At the ML-DFT (r2SCAN) level, Sc on InP(110) shows an interface energy of -3.61 J/m².
At the ML-DFT (r2SCAN) level, the interface between Ti2AlC and c-BN (110) shows an interface energy of 1.35 J/m².
According to ML-DFT (r2SCAN), the interface between Fe3Pt and Si (100), with interfacial Ga has an interface energy of 1.25 J/m².
At the ML-DFT (r2SCAN) level, Mg2Er on AlAs(001) shows an interface energy of -0.57 J/m².
At the ML-DFT (r2SCAN) level, the interface between Sb and c-BN (110) shows an interface energy of 3.42 J/m².
According to ML-DFT (r2SCAN), the interface between MgGa2 and Ga2AsSb (110) has an interface energy of 0.50 J/m².
At the ML-DFT (r2SCAN) level, the interface between Sc and InGaP2 (001) shows an interface energy of -3.42 J/m².
According to ML-DFT (r2SCAN), TiCr2 on Ge(001) has an interface energy of 0.39 J/m².
According to ML-DFT (r2SCAN), the interface between ScIn3 and GaAs (110) has an interface energy of 0.36 J/m².
At the ML-DFT (r2SCAN) level, the interface between InP3 and AlGaAs2 (001) shows an interface energy of 0.74 J/m².
According to ML-DFT (r2SCAN), Hf2Si on AlN(0001) has an interface energy of 2.02 J/m².
According to ML-DFT (r2SCAN), the interface between Pt2Ga3 and AlP (110) has an interface energy of 0.90 J/m².
According to ML-DFT (r2SCAN), the interface between Sc2Pt and Cd2SeTe (110) has an interface energy of -0.59 J/m².
At the ML-DFT (r2SCAN) level, the interface between SrSi and c-BN (001) shows an interface energy of 3.62 J/m².
According to ML-DFT (r2SCAN), TiGe2 on ZnTe(001) has an interface energy of 0.96 J/m².
According to ML-DFT (r2SCAN), the interface between W2B and ZnO (10-10) has an interface energy of 2.15 J/m².
At the ML-DFT (r2SCAN) level, the interface between NbAu2 and Si (111), with interfacial Sc shows an interface energy of 0.31 J/m².
At the ML-DFT (r2SCAN) level, TiS on BAs(001) shows an interface energy of 0.85 J/m².
At the ML-DFT (r2SCAN) level, the interface between RhSi and InGaAs2 (001) shows an interface energy of 1.26 J/m².
According to ML-DFT (r2SCAN), the interface between RhGe and 4H-SiC (0001) has an interface energy of 1.40 J/m².
According to ML-DFT (r2SCAN), the interface between Ir and InAlAs2 (110) has an interface energy of 0.85 J/m².
At the ML-DFT (r2SCAN) level, AuCu3 on N-terminated diamond(001) shows an interface energy of 3.90 J/m².
At the ML-DFT (r2SCAN) level, the interface between V3B2 and SiGe (110) shows an interface energy of 1.32 J/m².
At the ML-DFT (r2SCAN) level, Sc on β-Ga2O3(100) shows an interface energy of -6.83 J/m².